Estimated by a model fitted to DFT

beta-Si3N4, nearest-neighbour pair of one C atom in place of a host Si atom and Nb occupying one Si site by ML-predicted HSE06 => complex binding energy with E_F at the valence band's top 0.26 eV
Si-I, complex of As on the Si sublattice and a single Pd atom replacing Si at nearest-neighbour separation by ML-predicted HSE06 => pair binding energy (As_Si(+1) + Pd_Si(-1) + e⁻ → As_Si–Pd_Si(-1)) 0.89 eV
4H-SiC [P63mc], P_C substitution paired with a Co_i interstitial by ML-estimated HSE06 => binding energy (positive if they attract) (P_C(+1) + Co_i(+2) → P_C–Co_i(+3)) -1.01 eV
monoclinic HfO2, Y_Hf-Cr_i pair by ML-estimated HSE06 => neutral complex dissociation energy 3.76 eV
w-AlN, B on the Al sublattice adjacent to one Fe atom in an interstitial position by ML-HSE06 => complex binding energy, B_Al(0) + Fe_i(+2) → B_Al–Fe_i(+2) 1.35 eV
alpha-Al2O3 [R-3c], complex of Cl occupying one O site and the Li_Al substitutional defect at nearest-neighbour separation by ML-predicted HSE06 => neutral complex dissociation energy 8.57 eV
crystalline InGaZnO4, with Ga and Zn ordered in rows, empty O lattice site directly beside the La-on-In substitution by ML-estimated HSE06 => binding energy (attraction positive) for La_In(0) + v_O(+2) → La_In–v_O(+2) 0.14 eV
α-quartz SiO2 [P3221], F_O-Na_i pair by ML-predicted HSE06 => stabilization energy of the pair in F_O(-1) + Na_i(+1) → F_O–Na_i(0) 1.71 eV